Approximate values from a learned model.

a-La0.7B0.3S1.5/WS2 monolayer gate stack by ML-r2SCAN with hybrid band edges (remark: a learned potential made the glass; this method failed a lab check) -> conduction band step from WS2 to La0.7B0.3S1.5 1.90 eV
film of crystalline MoBa on a-Al2O3, interfacial oxygen 7 nm⁻² by ML-DFT (r2SCAN) (remark: a learned potential made the glass; this method failed a lab check) -> EWF 3.09 eV